Crystal, Space group, Case, Functional, Remark, Result
amorphous Ag₄₀As₃₈Sb₂₂, -, -, ML-r2SCAN with HSE06's shift, a learned potential made the glass; this method failed a lab check, predicted optical band gap (Tauc) 0.50 eV
amorphous Si24Sb18S58, -, -, ML-r2SCAN+D3, a learned potential made the glass, predicted band gap excluding tail states 2.19 eV
Na3 S4 V1(1 0 0) surface, "I4̄3m, cubic", -, ML-r2SCAN+rVV10, -, surface energy σ 0.38 J/m^2
Al1 K1 S3 Zn1, "P1̄, triclinic", -, ML-r2SCAN, -, modulus of rigidity 14.9 GPa
GdCdPd, P63/mmc, (10-12) surface, ML-r2SCAN, -, E_vac − E_F 3.47 eV
CrN(100) contacted by IrGe(001), -, -, ML-r2SCAN+rVV10 with HSE06 band edges, this method failed a lab check, n-type Schottky barrier 0.46 eV
"hexagonal Si₃N₄(101̄0) contacted by WSi₂(001), coincidence cell 3", -, -, ML-r2SCAN+rVV10 with HSE06 band edges, this method failed a lab check, n-type Schottky barrier 3.32 eV
amorphous Si₀.₆Hf₀.₄OxNy (N/(N+O) = 0.07), -, -, ML-r2SCAN with HSE06's shift, a learned potential made the glass; this method failed a lab check, predicted optical band gap (Tauc) 5.36 eV
Ag1 Si2, "Fm3̄m, cubic", -, ML-r2SCAN, -, electrical resistivity at 300 K 12.1 μΩ-cm
Ni1 Sm1 Ti1, "P4/nmm, tetragonal", -, ML-r2SCAN, without LO-TO splitting, highest optical phonon frequency at Γ 261 cm⁻¹
Al5 Mo5 Sc2 Si4, "Pbam, orthorhombic", -, ML-r2SCAN, -, modulus of rigidity 109 GPa
Ca1 O16 Pb15, "Cm, monoclinic", -, ML-HSE06+D3, -, predicted energy gap 2.56 eV
Ir2 Sc1 Zn2(1 5 1) surface, "Cmcm, orthorhombic", -, ML-RPBE, -, ΔE_Cl (RPBE) -1.59 eV
Ag2 Hg1 Se4 Si1, "I4̄2m, tetragonal", vacancy on the Ag sublattice (V_Ag), ML-HSE06, further charges may be stable, donor level (+1/0) above E_v 0.04 eV
FeRh4, I4/m, -, ML-PBEsol, -, electrical resistivity at 300 K 30.3 μΩ-cm
Ca3 Ge1 O5, "P4/ncc, tetragonal", -, ML-r2SCAN0, without LO-TO splitting, highest optical phonon frequency at Γ 856 cm⁻¹
As1 Cd2 Ge2 P3, "C2, monoclinic", Ni interstitial (Niᵢ), "an ML model of the study of a defect (r2SCAN, against HSE06's band edges)", further charges may be stable, defect formation energy at mid-gap under the most favorable growth conditions 1.81 eV
amorphous Si₀.₃₇Al₀.₃₆Ta₀.₂₇OxNy (N/(N+O) = 0.5), -, -, ML-r2SCAN+rVV10, a learned potential made the glass, energy of formation ΔE_f -2.08 eV atom⁻¹
VS₂/single-layer SnSe junction, -, -, ML-r2SCAN+rVV10 with HSE06 band edges, this method failed a lab check, n-type Schottky barrier 1.51 eV
bilayer CrSbS₄, -, -, ML-r2SCAN+rVV10, this method failed a lab check, reversible work of separation per unit interface area 0.272 J/m^2
Cd1 Ga2 S4, "I4̄, tetragonal", -, ML-HSE06, -, predicted energy gap 3.32 eV
SnO₂(100)/MoSe₂(0001) heterostructure, -, -, ML-r2SCAN+rVV10 with HSE06 band edges, -, VBO (SnO₂ − MoSe₂) -3.09 eV
Cd15 Ge1 Se16, "I4̄3m, cubic", Cu interstitial (Cuᵢ), "an ML model of the study of a defect (r2SCAN, against HSE06's band edges, with one trapped carrier's self-interaction removed)", further charges may be stable, defect formation energy at mid-gap under the most favorable growth conditions 0.55 eV
P6 Pd5 Sr4 Zn1(1 0 0) surface, "Immm, orthorhombic", -, an ML model of the study of adsorption in HSE06+D4 (starting from r2SCAN+rVV10's structures), -, energy of adsorption of CO from the D4-corrected HSE06 hybrid functional -1.19 eV